Estimates for ideal, clean interfaces

When cobalt aluminide (110) [Pm-3m]/PbTi3O7(001) [P2_1/m] is calculated with ML-r²SCAN+rVV10 (remark: this method failed a lab check: work of separation), the work of separation is 1.4 J/m2.
When Cmcm NbB(010) on Pmn21 Cu3AsS4(110) is calculated with ML-r²SCAN+rVV10 (remark: this method failed a lab check: work of separation), the work of separation is 3.1 J/m2.
We ran ML-r²SCAN+rVV10 on Pnnm Pd2B(010) on Pnma NaMgF3(010) (remark: this method failed a lab check: work of separation) and found that its work of separation is 0.5 J/m2.
When sodium antimonide (10-10) [P6_3/mmc]/SrMg2N2(0001) [P-3m1] is calculated with ML-r²SCAN+rVV10, the work of separation is 0.5 J/m2.